Approximate values from a learned model for real and hypothetical materials (not first-principles results).

AlGaSb<sub>2</sub> (I-42d) by ML-r2SCAN and r2SCAN+rVV10 → static dielectric constant 13.3